Estimates for ideal, clean interfaces

Rh2P (100) (Fm-3m) on Co2FeAl (100) (Fm-3m); ML-predicted r2SCAN+rVV10; work of separation: 5.53 J/m²
TaB2 (10-12) (P6/mmm) on PbTe (110) (Fm-3m); ML-predicted r2SCAN+rVV10 (remark: this method failed a lab check: work of separation); work of separation: 1.69 J/m²
ZnFe2O4 (110) (Fd-3m) on K2S (110) (Fm-3m); ML-predicted r2SCAN+rVV10; work of separation: 0.99 J/m²
MgAg (100) (Pm-3m) on TiSi (210) (Pnma); ML-predicted r2SCAN+rVV10; work of separation: 1.84 J/m²